formula  symmetry  method  optical dielectric constant (real part, 633 nm)
Bi$_5$NbTi$_5$Zr  R$\bar{3}$, #148  ML-r²SCAN  3
Pb$_2$Ni$_4$YSr  Pmm2, #25  ML-r²SCAN  -3